Machine-learning estimates, not calculations

1. crystalline InGaZnO4, with Ga and Zn ordered in rows, Y substituting for In immediately neighbouring Mn at a site normally held by In: estimated HSE06 complex binding energy with E_F at the valence band's top 0.1 eV
2. C-type Y2O3, V_Y-Na_i complex: estimated HSE06 (remark: shallow levels aren't counted) +1/-2 thermodynamic level (from VBM) 1.44 eV
3. diamond-cubic Ge, complex of the S-on-Ge substitution and Te substituting for Ge at nearest-neighbour separation: ML-predicted HSE06 (remark: shallow levels aren't counted) +2/0 thermodynamic level (from VBM) 0.65 eV
4. zinc-blende GaAs, Li_Ga substitutional defect immediately neighbouring substitutional B on the Ga site: estimated HSE06 (remark: shallow levels aren't counted) thermodynamic charge transition level (0/-1) from the valence band 0.08 eV
5. monoclinic ZrO2, Ag_Zr-Nb_Zr pair: ML-predicted HSE06 binding energy of the complex formed via Ag_Zr(+1) + Nb_Zr(+1) → Ag_Zr–Nb_Zr(+2) 0.03 eV
6. β-SiC, complex of one Ga atom in place of a host Si atom and substitutional Ag on the Si site at nearest-neighbour separation: ML-estimated HSE06 binding energy of the pair in charge state -2 -0.34 eV
7. alpha-Al2O3 (R-3c), nearest-neighbour pair of one Li atom in place of a host Al atom and the Sr-on-Al substitution: estimated HSE06 binding energy for Li_Al(-2) + Sr_Al(-1) → Li_Al–Sr_Al(-3) -0.65 eV
8. diamond cubic Si, Au_Si-Sn_Si complex: estimated HSE06 (remark: shallow levels aren't counted) transition level below conduction band (+1/0) 0.88 eV
9. Hf0.5Zr0.5O2 in hafnia's polar orthorhombic form, with Hf and Zr in alternate (001) planes, Ca on Hf's site next to Ti on Hf's site: ML-predicted HSE06 (remark: shallow levels aren't counted) -2/-3 charge-state transition energy above the VBM 4.16 eV
10. ferroelectric orthorhombic HfO2, N_O-Re_Hf pair: ML-HSE06 (remark: shallow levels aren't counted) E_C − ε(+2/+1) 3.29 eV
11. CuAu-type InGaAs2, Ba in place of one Ga atom paired with a V_Ga vacancy, an ordered alloy: estimated HSE06 E_B (neutral) 1.69 eV
12. rock-salt MgO, one Ag atom in place of a host Mg atom in the first coordination shell of a single B atom replacing Mg: surrogate HSE06 E_B (neutral) 4.4 eV